Machine-learning estimates, not calculations

| formula | functional | remark | work of separation [J/m²] |
|---|---|---|---|
| Nb3Ge(111)/Fe(111) stack | ML-predicted r2SCAN+rVV10 | - | 4.98 |
| LuPd(110)/Nb2O5(111) stack | ML-predicted r2SCAN+rVV10 | this method failed a lab check: work of separation | 2.49 |
| olivine-type BeAl2O4(101) with a CoAl(110) overlayer | ML-predicted r2SCAN+rVV10 | this method failed a lab check: a work of adhesion's change between two substrates | 1.43 |
| Fm-3m Pt(111) on P-31c Ti3O(0001) | ML-predicted r2SCAN+rVV10 | - | 6.57 |
| YIr2(111)/Tl(0001) stack | ML-predicted r2SCAN+rVV10 | - | 2.3 |
| MoB2(10-11)/GdVO4(100) stack | ML-predicted r2SCAN+rVV10 | this method failed a lab check: work of separation | 1.52 |
| Mo2GaC(0001)/TaSi2(0001) stack | ML-predicted r2SCAN+rVV10 | - | 5.2 |
| R-3m HgIn(01-12) on P4/nmm TmOI(001) | ML-predicted r2SCAN+rVV10 | this method failed a lab check: work of separation | 0.37 |